Neural-network predictions for known or invented materials

- Ga0.875Al0.125Sb/In0.75Al0.25As0.75Sb0.25 heterojunction on a (001) GaSb substrate: ML-HSE06 with spin–orbit coupling (remark: this method failed a lab check) hole barrier from the first layer into the second 0.42 eV